| crystal | space group | method | energy offset of the second conduction band from the first [eV] |
|---|---|---|---|
| monoclinic Y$_{2}$P$_{3}$O$_{10}$ | P2$_{1}$/c, monoclinic | ML-DFT-r2SCAN | 0.0 |